Machine-learning estimates, not calculations

When La10Si8O3 (10-10) covered by MgAu (110) is calculated with ML-r²SCAN+rVV10, the work per unit area to separate the interface into two free surfaces is 1.7 J/m^2.

When Cmc21 Si2N2O(110) on P2/c ScTaO4(010) is calculated with ML-r²SCAN+rVV10, the work per unit area to separate the interface into two free surfaces is 2.53 J/m^2.

We ran ML-r²SCAN+rVV10 on Cr3Si (100) covered by WC (10-10) and found that its work per unit area to separate the interface into two free surfaces is 4.99 J/m^2.

When P4/mmm TiAlN2(110) [rock salt (100)] on I4/mmm In(001) is calculated with ML-r²SCAN+rVV10, the work per unit area to separate the interface into two free surfaces is 0.85 J/m^2.

We ran ML-r²SCAN+rVV10 on Nb5Se4 (100) covered by LaPd3 (110) and found that its work per unit area to separate the interface into two free surfaces is 1.33 J/m^2.

We ran ML-r²SCAN+rVV10 on AlNbO4 (001) covered by rhombohedral MoS2 (0001) and found that its work per unit area to separate the interface into two free surfaces is 0.36 J/m^2.

When YSi (010) covered by TiSi2 (010) [Fddd] is calculated with ML-r²SCAN+rVV10, the work per unit area to separate the interface into two free surfaces is 2.2 J/m^2.

When CsN3 (110) covered by SmSI (0001) is calculated with ML-r²SCAN+rVV10, the work per unit area to separate the interface into two free surfaces is 0.15 J/m^2.

We ran ML-r²SCAN+rVV10 on Ta (110) covered by Cs (100) and found that its work per unit area to separate the interface into two free surfaces is 0.9 J/m^2.

We ran ML-r²SCAN+rVV10 on MgSb2O6 (001) covered by ZnGeAs2 (110) and found that its work per unit area to separate the interface into two free surfaces is 1.32 J/m^2.

We ran ML-r²SCAN+rVV10 on HfSe3 (001) covered by CaTiO3 (001) and found that its work per unit area to separate the interface into two free surfaces is 0.37 J/m^2.

When CaWO4 (112) covered by SiO2 (110) [I-42d] is calculated with ML-r²SCAN+rVV10, the work per unit area to separate the interface into two free surfaces is 1.5 J/m^2.